To the reader: each result here is what a machine-learned model estimates the named functional would give, not a calculation or measurement. Some random noise has been added.

At the ML-estimated r²SCAN level, the relaxed separation energy per unit area for TiAl-terminated Ti3AlC(111) (antiperovskite structure) coated with Nb(110), with 8.9e14 atoms/cm² of carbon at the boundary (remark: not checked against measurements) is 4.8 J/m².
For a system consisting of the S_Si substitutional defect at the Cd/Si(001) interface (remark: an idealized interface), the ML-estimated r²SCAN solute segregation energy (energy with the dopant at its preferred interface site less that with it in the semiconductor) is about -2.62 eV.
At the ML-estimated r²SCAN level, the work of separation (relaxed separated slabs minus the joined interface, per unit area, with the impurity on its preferred side) for a layer of Cu3Au(111) on a substrate of ZrO2(101) (tetragonal zirconia structure) with 4.4 atoms/nm² of oxygen sandwiched between them (remark: not checked against measurements) is about 0.87 J/m².
The value we adopt for the ML-estimated HSE Eb for neutral pair from neutral constituents (energy released on pairing) of zinc at an interstitial site next to nitrogen at an interstitial site (Zn_i–N_i) in zinc-blende SiGe (chemically ordered alloy) is 1.9 eV.
Note on the ScIr2/SiGe(110) interface with a single zirconium interstitial (remark: an idealized interface): segregation energy (minimum dopant energy over interface sites minus its energy within the semiconductor) with ML-estimated r²SCAN is about -2.6 eV.
The ML-estimated HSE prediction for the binding energy (positive if they attract) (between neutral defects) of Hf on Si's site next to interstitial Pd in ZrSiO4 (I41/amd) is 0.9 eV.
For a system consisting of substitutional Mo paired with Fe at an interstitial site (Mo_Ge–Fe_i) in α-germanium, the ML-estimated HSE pairing energy for neutral defects (positive means attraction) is about 2.2 eV.
The ML-estimated HSE capture energy (drop in energy on adding one neutral interstitial to the neutral cluster) for the Ag_i defect attached to the vacancy-dopant cluster BV in germanium (Ge) is 3.9 eV.
For reference, the ML-estimated HSE total complex binding energy (summed formation energies of the neutral constituents minus that of the neutral cluster) for a dopant-vacancy complex of composition Bi3TeV in germanium (Ge) is 7.1 eV.
For a system consisting of La2O3(0001) (A-type sesquioxide structure) coated with Bi(0001), with fluorine at a dose of 1.2e15 cm^-2 at the boundary (remark: this method failed a lab check: a work of adhesion's change between two substrates), the ML-estimated r2SCAN+rVV10 work of adhesion (energy per area to part the interface into relaxed surfaces, leaving the impurity where the energy is lower) is 1.51 J/m².
ML-estimated HSE puts the complex binding energy (positive = bound) for neutral defects for an interstitial hafnium atom next to a substitutional phosphorus impurity at the nitrogen site (Hf_i–P_N) in c-boron nitride at 0.8 eV.
The table lists the ML-estimated HSE pairing energy (neutral pair from neutral constituents, positive if bound) for the complex formed by a Li atom occupying a Sr lattice site and Cl at an interstitial site (Li_Sr–Clᵢ) in tetragonal strontium titanate as 2.4 eV.
According to ML-estimated r2SCAN+rVV10, the relaxed work of separation for Ir(111)/Sr-terminated SrHfO3(010) (orthorhombic perovskite structure) with hydrogen at 0.93 monolayer coverage between film and substrate (remark: this method failed a lab check: a work of adhesion's change between two substrates) equals 1.2 J/m².
The ML-estimated r²SCAN prediction for the bulk-to-interface segregation energy of aluminum occupying one Si site at the interface between Lu0.8Ti0.2O1.6 and Si(001) (remark: an idealized interface; a learned potential made the glass) is -1.4 eV.
